To the reader: each result here is what a machine-learned model estimates the named functional would give, not a calculation or measurement. Some random noise has been added.

Method: ML-DFT (r2SCAN); property: interface segregation energy (lowest-energy interface site minus semiconductor bulk site); structure: B on the Ge sublattice at the junction of Zr5Si3 and Ge (110) (remark: an idealized interface); value: -0.36 eV.
The ML-hybrid DFT (HSE06) result for the interstitial trapping energy (energy before capture minus energy after, neutral charge states throughout) of the dopant-decorated vacancy NV in diamond-cubic Ge (Fd-3m, #227) with the Cr interstitial attached is about 4.8 eV.
As for the (Coᵢ + Sᵢ) complex in MgO (magnesium oxide) (Fm3̄m, No. 225), the E_bind (neutral defects, positive means attraction) with ML-hybrid DFT (HSE06) comes out at 6.0 eV.
Within ML-hybrid DFT (HSE06), the full dissociation energy (cost of separating the cluster into a vacancy and individual dopants, all neutral) for a vacancy decorated with three N and one Sb on adjacent substitutional sites in diamond cubic Si (Fd-3m) comes to 9.07 eV.
The value we adopt for the ML-hybrid DFT (HSE06) association energy for neutral pair from neutral constituents (energy cost of separating the pair) of the Ni–As complex (NiGa–AsSb) in gallium antimonide (GaSb) is 0.50 eV.
We report the ML-hybrid DFT (HSE06) binding energy (positive if they attract) (between neutral defects) for Se on Si's site next to Y on Si's site in diamond cubic Si (Fd-3m) as 2.7 eV.
For reference, the ML-DFT (r2SCAN) separation energy per unit area (after relaxation, impurity kept on the side that minimizes the energy) for the Ba (110)/Zr-terminated ZrB2 (0001) (aluminium diboride type) interface after the addition of 1.2e15 S atoms per square centimetre (remark: not checked against measurements) is 2.93 J m⁻².
This section concerns a Se dopant on an O site paired with Hf at an interstitial site (Se_O–Hf_i) in monoclinic gallium oxide, whose binding energy (positive if they attract) (between neutral defects) in ML-hybrid DFT (HSE06) is about -0.41 eV.
The ML-hybrid DFT (HSE06) data give the binding energy (positive if they attract) (between neutral defects) for a Cl-on-O substitution adjacent to an Y-on-Sn substitution in α-tin(II) oxide as 0.2 eV.
Note on a substitutional Pd impurity at the Ti site next to a substitutional Sb impurity at the O site in rutile (TiO2): E_bind (neutral pair from neutral constituents, positive means attraction) with ML-hybrid DFT (HSE06) is 3.2 eV.
For the relaxed work of separation (cost per unit area of detaching the film, with the impurity on the more favourable face) for Sn (100) in contact with HfGeO4 (001) (scheelite type) across an interface containing S at 0.40 monolayer coverage (remark: this method failed a lab check: a work of adhesion's change between two substrates), the ML-r2SCAN+rVV10 value is 0.4 J m⁻².
The value we adopt for the ML-hybrid DFT (HSE06) trapping energy (energy released when the neutral cluster binds one more neutral interstitial) of the complex formed when an extra W atom between lattice sites joins a dopant-vacancy complex of composition AsV in Si is 3.50 eV.
Within the ML-DFT (r2SCAN) approximation, the interfacial segregation energy for Sb on the Si sublattice at the interface of MnSi (FeSi type) on SiGe (100) (remark: an idealized interface) takes the value -0.77 eV.
Result for the La_Ge-Zn_i associate in diamond-cubic Ge, ML-hybrid DFT (HSE06) level, complex binding energy (energy cost of separating the pair) for neutral defects: 2.2 eV.
For a system consisting of Sb on the O site complexed with Sr on the Y site in cubic Y2O3 (Ia-3, cubic), the ML-hybrid DFT (HSE06) binding energy E_b (neutral defects, isolated defects minus complex) is 1.3 eV.
We report the ML-DFT (r2SCAN) segregation energy (dopant energy at the best interface site minus that inside the semiconductor) for Bi at a site normally held by Si at an interface site in the LaCu2/Si (111) stack (remark: an idealized interface) as -1.0 eV.
As for Ni3Sb on Si (100) with a single In atom replacing Si at the interface (remark: an idealized interface), the interface segregation energy with ML-DFT (r2SCAN) comes out at -0.9 eV.
Q: What is the ML-DFT (r2SCAN) relaxed work of separation for the Rh (111)/TiO2 (101) (rutile structure) stack with Mg at a coverage of 0.20 ML between the layers (remark: not checked against measurements)? A: 1.1 J m⁻².
